Machine-learning estimates, not calculations

Crystal & Functional & Remark & Result \\
\hline
cubic SrPd$_{2}$(111) on a tetragonal Ta$_{5}$Si$_{3}$(101) substrate & ML-r2SCAN+rVV10 & - & interface separation energy 2.8 J m-2 \\
orthorhombic ScSi(111) on a cubic YZn(100) substrate & ML-r2SCAN+rVV10 & - & interface separation energy 2.2 J m-2 \\
Ba(110) coating on Nb-terminated Nb$_{2}$AlC(0001) (211 MAX type) & ML-r2SCAN+rVV10 & this method has passed no lab check, and failed one on pairs that react & work of interfacial separation per unit area 2 J m-2 \\
cubic MgSc$_{2}$S$_{4}$(100) on a tetragonal Ag$_{2}$ZnSnS$_{4}$(001) substrate & ML-r2SCAN+rVV10 & - & interface separation energy 0.5 J m-2 \\
orthorhombic PbO(100) on an orthorhombic Si$_{2}$N$_{2}$O(100) substrate & ML-r2SCAN+rVV10 & - & interface separation energy 0.7 J m-2 \\
cubic Si(110) on a cubic ZnS(100) substrate & ML-r2SCAN+rVV10 & - & interface separation energy 1.4 J m-2 \\
cubic Nb$_{3}$Au(100) on an orthorhombic Ca$_{3}$Ti$_{2}$O$_{7}$(110) substrate & ML-r2SCAN+rVV10 & this method failed a lab check: work of separation & interface separation energy 2.1 J m-2 \\
Pnma Cr3C2(001) on I-42m Cu2ZnSiTe4(001) & ML-r2SCAN+rVV10 & this method failed a lab check: work of separation & interface separation energy 1.9 J m-2 \\
Ce(001) coating on MgGa$_{2}$O$_{4}$(001) (spinel type) & ML-r2SCAN+rVV10 & this method failed a lab check: a work of adhesion's change between two substrates & work of interfacial separation per unit area 1.6 J m-2 \\
cubic LaPd$_{3}$(100) on an orthorhombic As$_{2}$O$_{5}$(100) substrate & ML-r2SCAN+rVV10 & this method failed a lab check: work of separation & interface separation energy 3.5 J m-2 \\
hexagonal Na$_{3}$As(0001) on an orthorhombic SrGa$_{2}$Te$_{4}$(110) substrate & ML-r2SCAN+rVV10 & - & interface separation energy 0.6 J m-2 \\
cubic Co$_{2}$FeAl(111) on an orthorhombic SrGa$_{2}$Te$_{4}$(010) substrate & ML-r2SCAN+rVV10 & this method failed a lab check: work of separation & interface separation energy 1.3 J m-2 \\
cubic MgAu(110) on a hexagonal NbGe$_{2}$(10$\bar{1}$0) substrate & ML-r2SCAN+rVV10 & - & interface separation energy 1.9 J m-2 \\
orthorhombic CaTi$_{2}$O$_{4}$(021) on a cubic Cs(110) substrate & ML-r2SCAN+rVV10 & - & interface separation energy 0.8 J m-2 \\
Pt(111) coating on NbN(110) (rock salt type) & ML-r2SCAN+rVV10 & this method has passed no lab check, and failed one on pairs that react & work of interfacial separation per unit area 4.3 J m-2 \\
tetragonal Ta$_{2}$Si(211) on a cubic NdTe(100) substrate & ML-r2SCAN+rVV10 & - & interface separation energy 1.9 J m-2 \\
cubic LaRu$_{2}$(100) on a cubic HoN(100) substrate & ML-r2SCAN+rVV10 & this method failed a lab check: work of separation & interface separation energy 2.1 J m-2 \\
cubic ScRh$_{3}$(100) on a tetragonal Ca$_{4}$Bi$_{2}$O(001) substrate & ML-r2SCAN+rVV10 & this method failed a lab check: work of separation & interface separation energy 1.8 J m-2 \\
cubic LaH$_{2}$(111) on a rhombohedral InSe(0001) substrate & ML-r2SCAN+rVV10 & this method failed a lab check: work of separation & interface separation energy 1.6 J m-2 \\
tetragonal CdSiAs$_{2}$(101) on a cubic CsF(110) substrate & ML-r2SCAN+rVV10 & - & interface separation energy 0.5 J m-2 \\
Fd-3m LaMg2(100) on Fd-3m SrPd2(100) & ML-r2SCAN+rVV10 & - & interface separation energy 2.5 J m-2 \\
orthorhombic RuB$_{2}$(110) on a cubic CsPbCl$_{3}$(110) substrate & ML-r2SCAN+rVV10 & this method failed a lab check: work of separation & interface separation energy 0.7 J m-2 \\
Pm-3m YMg(100) on P-3m1 HfS2(0001) & ML-r2SCAN+rVV10 & this method failed a lab check: work of separation & interface separation energy 2.1 J m-2 \\
hexagonal Dy(10$\bar{1}$0) on a cubic ErAs(100) substrate & ML-r2SCAN+rVV10 & - & interface separation energy 1.8 J m-2 \\
hexagonal Cd(0001) on a cubic SrO(100) substrate & ML-r2SCAN+rVV10 & this method failed a lab check: work of separation & interface separation energy 0.6 J m-2 \\
monoclinic Ca$_{3}$WO$_{6}$(001) on a cubic RbGeI$_{3}$(110) substrate & ML-r2SCAN+rVV10 & - & interface separation energy 0.3 J m-2 \\
Pt(001) coating on CaWO$_{4}$(112) (scheelite type) & ML-r2SCAN+rVV10 & this method failed a lab check: a work of adhesion's change between two substrates & work of interfacial separation per unit area 0.8 J m-2 \\
Pm-3n Nb3Pt(110) on Fm-3m ScB12(110) & ML-r2SCAN+rVV10 & - & interface separation energy 5.7 J m-2 \\
cubic VN(100) on a cubic PdAs$_{2}$(100) substrate & ML-r2SCAN+rVV10 & - & interface separation energy 1.7 J m-2 \\
Im-3m Nb(110) on I4/mmm Sr4As2O(101) & ML-r2SCAN+rVV10 & this method failed a lab check: work of separation & interface separation energy 1.6 J m-2 \\
cubic HfRu(100) on a tetragonal V$_{5}$Si$_{3}$(110) substrate & ML-r2SCAN+rVV10 & - & interface separation energy 5.6 J m-2 \\
cubic K$_{3}$AuO(100) on a cubic LiCl(100) substrate & ML-r2SCAN+rVV10 & - & interface separation energy 0.3 J m-2 \\